Machine-learning estimates, not calculations

ML-DFT-HSE06 gives B on Si's site next to interstitial Fe in 4H-SiC (space group P63mc) an E_b for neutral pair from neutral constituents (isolated defects minus complex) of 3.26 eV. surrogate DFT-HSE06 predicts that the Cᵢ–Fᵢ complex in monoclinic HfO₂ (space group No. 14) has an E_b for Cᵢ•• + Fᵢ′ → (Cᵢ–Fᵢ)• (isolated defects minus complex) of 1.48 eV. surrogate DFT-r2SCAN gives Auᵢ diffusion in tetragonal ZrO₂ (space group No. 137) (q = +3) a migration barrier of 2.3 eV. surrogate DFT-HSE06 gives Ag on Si's site next to Sn on Si's site in diamond cubic Si (space group Fd-3m) an E_b for Fermi level at the valence band maximum (isolated defects minus complex) of 0.34 eV. ML-predicted DFT-HSE06 predicts that La on Al's site next to Mo on Al's site in α-Al2O3 (space group R-3c) (remark: shallow levels aren't counted) has a (3-/2-) defect level above the top of the valence band of 7.99 eV.